Estimated by a model fitted to DFT

At the ML-predicted HSE06 level, a complex of a carbon atom at an interstitial site and an extra, interstitial zirconium atom in monoclinic ZrO2 in P21/c shows a binding energy associated with C_i(+1) + Zr_i(+3) → C_i–Zr_i(+4) of 0.87 eV.
According to ML-HSE06, a complex of a W atom occupying a Ge site and a Mn interstitial in rutile GeO2 has a complex binding energy, W_Ge(+2) + Mn_i(+2) → W_Ge–Mn_i(+4) of -1.31 eV.
According to ML-predicted HSE06, Ag on Al's site next to Ti on La's site in rhombohedral perovskite LaAlO3 has a binding energy (positive if they attract) (Fermi level at the conduction band's bottom) of 0.1 eV.
At the ML-predicted HSE06 level, substitutional Al on the La sublattice next to a K interstitial in hexagonal La2O3 in P-3m1 shows a binding energy with the Fermi level at mid-gap of 0.52 eV.
According to ML-predicted HSE06, the first-neighbour pair formed by a single Re atom replacing Ga and As substituting for N in wurtzite GaN has a charge-neutral pair binding energy of 0.59 eV.
At the ML-predicted HSE06 level, Sn on Mo's site next to interstitial Be in bulk 2H-MoS2 shows a complex binding energy with E_F at the conduction band's bottom of 1.32 eV.
At the ML-estimated HSE06 level, Hf on Cd's site next to Se on Te's site in cubic CdTe shows a Fermi-level-dependent binding energy at the valence band's top of 0.04 eV.
According to estimated HSE06, C on the Zn sublattice with C on the S sublattice as its nearest neighbour in zinc-blende ZnS in F-43m has a fixed-charge binding energy for C_S(-1) + C_Zn(+2) → C_S–C_Zn(+1) of 2.43 eV.
According to surrogate HSE06, Ge on B's site next to Ti on B's site in h-BN has a neutral-state association energy of 1.28 eV.
At the ML-estimated HSE06 level, the N_i-O_i pair in diamond-cubic Ge in Fd-3m shows a complex binding energy for total charge -1 of 0.93 eV.
At the estimated HSE06 level, the nearest-neighbour pair of Y substituting for Zn and Ti substituting for Ga in InGaZnO4 in P2/m (an ordered alloy) shows a binding energy (positive if they attract) (between neutral defects) of -0.18 eV.
According to ML-HSE06, Al on Hf's site next to a vacancy of Zr in Hf0.5Zr0.5O2 in hafnia's polar orthorhombic form, with Hf and Zr in alternate (001) planes has a binding energy of the pair in charge state -3 of 0.52 eV.